Estimated by a model fitted to DFT

film of ZnAl2Te4(100) on BiOBr(001); surrogate r²SCAN+rVV10; ideal work of separation: 0.14 J m-2
film of CaAg(010) on SrIn2P2(10-10); surrogate r²SCAN+rVV10 (remark: this method failed a lab check: work of separation); ideal work of separation: 0.97 J m-2